Surrogate-model predictions

Calculations on one Lu atom in place of a host Mo atom in the first coordination shell of the H_i defect in 2H-MoS2 with surrogate HSE06 yield a binding energy associated with Lu_Mo(-1) + H_i(+1) → Lu_Mo–H_i(0) of 0.72 eV.

With ML-HSE06, we obtain for the nearest-neighbour configuration of Zr substituting for Al and the Fe_i defect in α-Al2O3 (R-3c) a binding energy (positive if they attract) (Zr_Al(+1) + Fe_i(0) → Zr_Al–Fe_i(+1)) of 0.83 eV.

With ML-estimated HSE06, we obtain for N at an O site paired with an O_i interstitial in monoclinic ZrO2 (remark: shallow levels aren't counted) a ε(+5/+3) − E_V of 0.82 eV.

With ML-estimated HSE06, we obtain for the nearest-neighbour configuration of a single O vacancy and the Mo_Hf substitutional defect in baddeleyite-type HfO2 (remark: shallow levels aren't counted) a E(-2/-3) − E_VBM of 5.27 eV.

With surrogate HSE06, we obtain for C on O's site next to Te on O's site in β-Ga2O3 (remark: shallow levels aren't counted) a transition level for +4/+2 relative to the VBM of 1.93 eV.

Calculations on the B_Zn-Ti_Zn pair in ZnTe (F-43m) with ML-predicted HSE06 (remark: shallow levels aren't counted) yield a ε(+2/+1) − E_V of 0.47 eV.

With estimated HSE06, we obtain for substitutional Al on the Si site in the first coordination shell of the Sb_C substitutional defect in β-SiC a binding energy associated with Al_Si(-1) + Sb_C(+1) → Al_Si–Sb_C(0) of 0.61 eV.

With estimated HSE06, we obtain for the Cd_Si-Sn_Si complex in quartz (SiO2) (P3221) (remark: shallow levels aren't counted) a thermodynamic +1/0 level above the valence band of 0.45 eV.

With ML-predicted HSE06, we obtain for S substituting for Si in the first coordination shell of an interstitial Cr atom in diamond cubic Si (Fd-3m) a binding energy at E_F = the conduction band's bottom of 1.4 eV.

With ML-HSE06, we obtain for Ca on Zn's site next to interstitial Na in wurtzite ZnO a binding energy (positive if they attract) (Ca_Zn(0) + Na_i(+1) → Ca_Zn–Na_i(+1)) of 0.06 eV.

Calculations on the As_N-Mg_Al pair in wurtzite AlN with ML-predicted HSE06 (remark: shallow levels aren't counted) yield a transition level above valence band (+3/+2) of 0.66 eV.

With ML-estimated hybrid DFT (HSE06), we obtain for the complex formed by vanadium in an interstitial position and a niobium atom occupying a magnesium lattice site in MgO a complex binding energy (isolated defects minus complex) for Fermi level in the middle of the gap of -0.85 eV.

Calculations on Ba_Ti–V_Ti pair with charge -6 in TiO2 (I41/amd) (anatase) with ML-r2SCAN yield a migration energy of 2.31 eV.

With ML-predicted HSE06, we obtain for Ba on Si's site next to Ca on Si's site in beta-Si3N4 (P63/m) a binding energy (positive if they attract) (between neutral defects) of 2.32 eV.